Surrogate-model predictions

crystal & theory & remark & work of separation [J/m²] \\
\hline
film of hexagonal TlInS2(10-12) on rock-salt LiH(100) & ML-predicted r2SCAN+rVV10 & - & 0.35 \\
film of hexagonal MgB2(0001) on hexagonal Hf5Si3(10-10) & ML-predicted r2SCAN+rVV10 & - & 5.29 \\
film of tetragonal TaAs(001) on cubic InP(110) & ML-predicted r2SCAN+rVV10 & this method failed a lab check: work of separation & 2.27 \\
F-43m BAs(110) on I4/mcm TlInTe2(100) & ML-predicted r2SCAN+rVV10 & - & 0.4 \\
film of ε-ZnO2H2(010) on tetragonal Sr4As2O(101) & ML-predicted r2SCAN+rVV10 & - & 1.76 \\
film of tetragonal Tb2O2Te(103) on trigonal BaMg2P2(0001) & ML-predicted r2SCAN+rVV10 & - & 0.93 \\
P63/mmc CrSb(10-10) on Fm-3m Li2Te(110) & ML-predicted r2SCAN+rVV10 & this method failed a lab check: work of separation & 0.4 \\
film of anti-bixbyite Mg3P2(110) on cubic RbGeI3(110) & ML-predicted r2SCAN+rVV10 & - & 0.67 \\